| formula | functional | remark | average bond length [Å] |
|---|---|---|---|
| 36.2Ta<sub>2</sub>O<sub>5</sub>-42.5TeO<sub>2</sub>-21.3Bi<sub>2</sub>O<sub>3</sub> glass (mol%) | ML-r2SCAN+rVV10 | a learned potential made the glass | 2.072 |
| amorphous As74Si26 oxide | ML-r2SCAN+rVV10 | a learned potential made the glass | 1.769 |
| Ge<sub>0.74</sub>B<sub>0.26</sub>O<sub>0.748</sub>N<sub>0.748</sub> glass | ML-r2SCAN+rVV10 | a learned potential made the glass | 1.788 |
| Zn<sub>17</sub>Ge<sub>29</sub>As<sub>28</sub>Se<sub>26</sub> glass | ML-r2SCAN+rVV10 | a learned potential made the glass | 2.470 |